crystal; space group; functional; basal-plane hole effective mass [m0]
Pa2O4Te; R-3m, No. 166; ML-r2SCAN meta-GGA; 0.50
InAl3(BO3)4; R32; ML-r2SCAN meta-GGA; 7.6
Cs2CdI2Cl2; I4/mmm, No. 139; ML-r²SCAN+rVV10; 1.55
AgPS3; P4_2/mnm, No. 136; ML-r²SCAN+rVV10; 2.03
KTlNiI6; P3m1, No. 156; ML-r²SCAN+U; 1.55
BeSiP2; I-42d, No. 122; ML-r2SCAN meta-GGA; 0.42
CsSr2IO6; R3, No. 146; ML-r2SCAN meta-GGA; 9.5
BaThAs2; R-3m, No. 166; ML-r²SCAN+rVV10; 0.44
Rb2MgCr2O8; R-3m, No. 166; ML-r2SCAN meta-GGA; 2.80
boron trioxide; P-4, No. 81; ML-r2SCAN meta-GGA; 4.9
CsInC4N4; I41/a; ML-r2SCAN meta-GGA; 13.3
YLaV2O8; R-3, No. 148; ML-r2SCAN meta-GGA; 3.5